Approximate values: calculated results with some random noise added.

Note on O migration by the vacancy mechanism in SiC (F-43m, 3C, on Si's site, paired with a vacancy of Si, charge -2, unpaired electrons: 2) (remark: If the spin changes on the way, to 0 unpaired electrons, the barrier in r2SCAN could be as low as 6.79 eV; If the spin changes on the way, to 0 unpaired electrons, the barrier in HSE06 could be as low as 6.85 eV; In r2SCAN, in the smaller cell, this record's own spin lies at only 7.41 eV at the highest saddle of the path with 0 unpaired electrons): 3D migration barrier with approximate r2SCAN is 8.35 eV.
Using approximate r2SCAN, we find that the 3D migration barrier for C migration by the interstitial mechanism in Nb (Im-3m, bcc) is 1.34 eV.
Approximate HSE06 puts the 3D migration barrier for indium-vacancy-assisted migration of indium-site yttrium in cubic InP (F4̄3m, zinc-blende, -3 charge state) at about 1.6 eV.
The short answer is that the approximate r2SCAN 3D migration barrier for H migration by the interstitial mechanism in AlAs (F-43m, zinc-blende, charge -1) is 1.50 eV.
The approximate r2SCAN data give the 3D migration barrier for cobalt-vacancy-assisted migration of cobalt-site ruthenium in cubic CoSi₂ (Fm3̄m, fluorite-type) as about 2.83 eV.
Question: For Snᵢ migration in monoclinic Al₂O₃ (C2/m, θ-phase, neutral), what is the migration barrier height along [0 1 0] in approximate HSE06? Answer: 0.4 eV.
